| Compound | Space group | Method | ω_p [eV] |
|---|---|---|---|
| SSrY3 | #62 | ML-r²SCAN+rVV10 | 1.41 |
| HfIn2LaRh2 | #115 | ML-r2SCAN | 3.37 |